Calculated results with some random noise added

{"compound": "beta-Si3N4", "space_group": "P63/m", "system": "P on Si's site next to Ti on Si's site", "method": "approximate DFT-HSE06", "remark": "some electrons of P_Si–Ti_Si(-3) may be the host's own", "(2−/3−) CTL above the VBM [eV]": 5.65}
{"compound": "4H-SiC", "space_group": "P63mc", "system": "S on C's site next to vanadium (V, which isn't a vacancy) on Si's site", "method": "approximate DFT-HSE06", "(2+/1+) CTL above the VBM [eV]": 0.97}
{"compound": "silicon", "system": "antimony-platinum pair (Sb_Si–Pt_Si)", "method": "approximate DFT-HSE06", "(1+/0) CTL above the VBM [eV]": 0.54}
{"compound": "monoclinic zirconium dioxide", "space_group": "P2₁/c", "system": "titanium-scandium pair (Ti_Zr–Sc_Zr)", "method": "approximate DFT-HSE06", "remark": "the host may rearrange around Sc_Zr–Ti_Zr(+1)", "(1+/0) CTL above the VBM [eV]": 0.46}
{"compound": "monoclinic hafnia", "space_group": "P2₁/c", "system": "lithium-nitrogen pair (Liᵢ–N_O)", "method": "approximate DFT-HSE06", "remark": "some electrons of N_O–Li_i(-2) may be the host's own", "(0/2−) CTL above the VBM [eV]": 5.38}